# Estimates from a network trained on simulations for known or invented materials (not first-principles results)

Ru(0001) on top of ZrO2-terminated BaZrO₃(001); ML-r²SCAN+rVV10 (remark: this method failed a lab check); metal–substrate work of adhesion W_a (not exceeding 2σ_metal): 1.45 J/m²
MnZr(BO3)2 (space group Pcca); ML-r²SCAN+U; average acoustic velocity: 4.45 km/s
rhombohedral indium niobium oxide (In₂Nb₄O₁₁) (space group R3̄c, No. 167), temp. 300 K; ML-r2SCAN meta-GGA; median heat-carrier MFP: 1.30 nm
monoclinic SrFe₃As₄O₁₄ (space group P2₁/c, No. 14); ML-HSE06 hybrid DFT; n_max − n_min: 0.028
tetragonal Ca₂CoSn₈ intermetallic (space group P4/mmm, No. 123); ML-r2SCAN meta-GGA (remark: probably metallic, and in good metals electrons carry most of the heat); κ_min: 0.505 W/(m·K)
triclinic Sr₁₆Ni₈AuO₃₂P₇ (space group P1, No. 1); ML-r2SCAN meta-GGA; ferromagnetic stabilization energy relative to the lowest competing magnetic order: -18 meV per magnetic atom
hexagonal Hg₃AsSe₄I (space group P6₃mc, No. 186); ML-HSE06 hybrid DFT; R (below E_g): 0.227
tetragonal YBaTe₂F (space group P4/mmm, No. 123); ML-HSE06 hybrid DFT; predicted band gap in the presence of spin-orbit coupling: 1.27 eV
Mg₀.₇₅Cd₀.₂₅S/Ge₀.₆₂₅Si₀.₃₇₅ grown on Ge(001); ML-HSE06 + SOC; predicted bandgap of Si₀.₃₇₅Ge₀.₆₂₅: 0.85 eV
SrCu8Al4 (space group I4/mmm); ML-r2SCAN meta-GGA; cohesive energy of the solid: 3.81 eV/atom
tetragonal aluminum copper chloride (Al₃Cu₂Cl₁₃) (space group P4/nmm, No. 129); ML-r²SCAN+U+rVV10; vibrational Helmholtz energy A_vib at 100 K: 32.2 meV per atom
triclinic C₁₈H₂₄CdBr₁₀O₆ (space group P1̄, No. 2); ML-r²SCAN+rVV10; speed of longitudinal sound waves: 2.72 km/s
Li3Fe4Bi9O32 (space group P-1); ML-r²SCAN+U; stiffness coefficient c11: 191 GPa
tetragonal ScMg₂Pt₃ intermetallic (space group P4/mmm, No. 123); ML-r2SCAN meta-GGA; √⟨v_F²⟩: 8.6 ×10⁵ m/s
hexagonal Mg₁₁ZrU₃Ga₆GeRh₁₃ (space group P6̄, No. 174); ML-r2SCAN meta-GGA; smallest principal plasma frequency: 1.47 eV
Ag2AlBSe4 (space group I-4); ML-r2SCAN meta-GGA; wavenumber of the most intense infrared band: 508 cm^-1
monoclinic Al₅Sb₃Te₃ (space group Cm, No. 8), temp. 300 K; ML-r2SCAN meta-GGA; four-phonon share of heat-carrying phonon scattering in per cent: 14.5
P63/mmc Mg(0001) on I4/mcm W2B(001); ML-r²SCAN+rVV10; work function difference (Mg minus W₂B): -1.38 eV
InAs/MgSe₀.₁₂₅S₀.₈₇₅ grown on InP(001); ML-HSE06 + SOC; predicted bandgap of InAs: 0.347 eV
hexagonal tungsten nitride (W₂N) (space group P6₃/mmc, No. 194); ML-r2SCAN meta-GGA; zero-point energy (ZPE): 53.4 meV per atom
film of tetragonal Zr₃Te(110) on orthorhombic GeAsSe(001); ML-r²SCAN+rVV10 with HSE06 band edges (remark: this method failed a lab check); hole injection barrier: 0.99 eV
a-In–Zn–Sn–O (34.7 at.% In, 3.6 at.% Zn, 2 at.% Sn and 59.7 at.% O); ML-r²SCAN+rVV10 (remark: a learned potential made the glass); average bond distance: 2.145 Å
Ba2MgAu4Ga3 (space group I4/m); ML-r2SCAN meta-GGA; LSPR quality factor −ε′/ε″ (λ = 633 nm): 0.53
tetragonal ScZrFe intermetallic (space group I4mm, No. 107); ML-r2SCAN meta-GGA; smallest principal plasma frequency: 2.70 eV
hexagonal BaNi₂In₉ intermetallic (space group P6/mmm, No. 191); ML-r2SCAN meta-GGA; absorption cross section per particle volume (C_abs/V) for a small sphere immersed in water, 700 to 1350 nm: 2.92 μm²/μm³
rhombohedral manganese molybdenum zinc oxide (MnMo₂ZnO₆) (space group R3, No. 146); ML-r²SCAN+U; specific heat at constant volume at 298 K: 0.474 J/(g K)
CaZnInGa2 (space group P-42m); ML-r2SCAN meta-GGA; volume per atom: 20.9 Å³/atom
BaMoS2 (space group C2); ML-r²SCAN+rVV10 shifted to the HSE06 gap; E_onset (direct absorption, α = 10/μm): 1.45 eV
monoclinic P₈H₈N₄O₂S (space group Cc, No. 9); ML-r2SCAN meta-GGA; r2SCAN band gap without spin-orbit coupling: 3.39 eV
Al(SO4)(OH) (space group C2/c); ML-r²SCAN shifted to the HSE06 gap; long-wavelength index of refraction: 1.60
triclinic WLa₂₀Se₃O₄₃ (space group P1̄, No. 2); ML-r2SCAN meta-GGA; energy distance from the lowest conduction band to the next: 0.23 eV
Y2MoO6 (space group P42/mnm); ML-r2SCAN meta-GGA; stiffness coefficient c12: 165 GPa